ML-PBEsol predicts that Th3Sc4Al2Au5 (space group #6) has a bulk modulus of 98 GPa.
an ML model of the study of adsorption in HSE06+D4 (starting from r²SCAN+rVV10's structures) gives Zr3Sn4Sb2(021) (space group #21) an adsorption energy of O by HSE06+D4 of -1.34 eV.